None of the values below was calculated or measured; each is a machine-learned estimate of what the named method would yield. Some random noise has been added.

Here the binding energy E_b for neutral pair from neutral constituents (positive means attraction) for Al_i-Mo_i in diamond cubic silicon is given by estimated DFT-HSE06 as 1.22 eV.
The table lists the estimated r2SCAN+rVV10 separation energy per unit area (after relaxation, impurity kept on the side that minimizes the energy) for the Au(111)/NbSi2(11-21) interface with zirconium at an areal density of 12.9 nm^-2 (remark: this method has passed no lab check, and failed one on pairs that react) as 4.1 J/m^2.
Estimated DFT-HSE06 | the selenium-selenium pair (Se_O–Se_O) in hafnium oxide (Pca21) | E_bind for neutral pair from neutral constituents (positive means attraction) | -0.1 eV
Method: estimated DFT-r2SCAN; property: work of separation (relaxed, with the impurity staying on whichever surface gives the lower energy); structure: the Sb(0001)/NiSi(011) boundary decorated with carbon at an areal density of 6.0 nm^-2 (remark: not checked against measurements); value: 0.16 J/m^2.
The complex binding energy (energy released on pairing) for neutral defects that estimated DFT-HSE06 assigns to W on Si's site next to interstitial Ag in diamond cubic Si (Fd-3m) is about 3.4 eV.
In this work, the segregation energy (best interface site versus semiconductor bulk, negative values favour pile-up) for selenium substituting for Si at the plane of contact between CaGe2 and Si(111) (remark: an idealized interface) at the estimated DFT-r2SCAN level is -2.1 eV.
For the dopant segregation energy (best interface site relative to the semiconductor interior, negative if the interface is preferred) for interstitial sodium at the interface between Ni3B (relaxed from COD 8102955) and Si(110) (remark: an idealized interface), the estimated DFT-r2SCAN value is -2.16 eV.
In the estimated DFT-HSE06 description of the As$_{\mathrm{Si}}$–Be$_{\mathrm{Si}}$ center in zinc-blende Si$_{0.5}$Ge$_{0.5}$ (alloy with ordered site occupancy), the binding energy for neutral pair from neutral constituents (isolated defects minus complex) is 1.94 eV.
Estimated DFT-r2SCAN dopant segregation energy for the VPt2/Si(110) interface with a substitutional sulfur atom (remark: an idealized interface): about -2.7 eV.
Going by estimated DFT-HSE06, the binding energy (positive if they attract) (between neutral defects) for Ru on Si's site next to Zr on Si's site in zinc-blende SiGe (F-43m, an ordered alloy) should be 0.8 eV.
At the estimated DFT-HSE06 level, the pair binding energy (neutral pair from neutral constituents, positive = bound) for a vacancy of N next to interstitial Cl in h-BN (P63/mmc) is 5.8 eV.
Within estimated DFT-r2SCAN, the segregation energy (best interface site versus semiconductor bulk, negative values favour pile-up) for an interstitial boron atom where BaSi meets Ge(111) (remark: an idealized interface) comes to -2.4 eV.
